# Estimates from a network trained on simulations for possibly hypothetical materials (not simulated directly)

IrPS$_3$ in Pnma by ML-HSE06+D3 → optical dielectric constant 8.4
hexagonal Rb$_2$GeF$_6$ in P6$_3$mc by ML-hybrid DFT (HSE06) → optical dielectric constant 1.98
Tm$_2$ScB$_6$H$_{33}$N$_6$ in P$\bar{1}$ by ML-hybrid DFT (HSE06) → optical dielectric constant 2.72
HgGa$_2$O$_4$ in Fd$\bar{3}$m by ML-DFT (r2SCAN) → electronic contribution to the dielectric constant from r2SCAN 4.96
Pt$_2$Bi$_2$S$_7$ in Fd$\bar{3}$m by ML-hybrid DFT (HSE06) → optical dielectric constant 12.9
MgCd$_2$CaO$_4$ in Pmma by ML-DFT (r2SCAN) → optical dielectric constant 4.38
Nb$_2$O$_5$ in Cm by ML-hybrid DFT (HSE06) → optical dielectric constant 4.69
rhombohedral Sr2LiCuSnPbSe6 in R3m by ML-DFT (r2SCAN) → electronic contribution to the dielectric constant from r2SCAN 10.0
Bi$_4$SeS$_5$ in C2/m by ML-hybrid DFT (HSE06) → optical dielectric constant 14.5
Ba12Sr8Hf5O30 in R-3c by ML-hybrid DFT (HSE06) → optical dielectric constant 3.57
Ba7Pd2Zn4Hf4O21 in Cm by ML-DFT (r2SCAN) → electronic contribution to the dielectric constant from r2SCAN 4.65
Sr$_3$Hf$_2$O$_7$ in I4/mmm by ML-hybrid DFT (HSE06) → optical dielectric constant 3.70